Estimated by a model fitted to DFT

At the ML-HSE level, a complex of Mn incorporated on the Hf sublattice and vanadium in an interstitial position in monoclinic HfO2 shows a binding energy Eb (Mn_Hf^0 + vanadium_i^+3 → (Mn_Hf–vanadium_i)^+3, positive if bound) of 0.43 eV.